CaAs2Se4 (P21/c) by ML-DFT-r2SCAN => hole mass 1.19 m_e
C8H10CuN6S2 (P-1, triclinic) by ML-r2SCAN+rVV10 => hole mass 13.5 m_e
CeO8Ti3 (P-1, triclinic) by ML-DFT-r2SCAN => hole mass 3.19 m_e
ordered Cs0.5Li0.5CuCl2 (I222, orthorhombic) by ML-r2SCAN+rVV10 => hole mass 1.88 m_e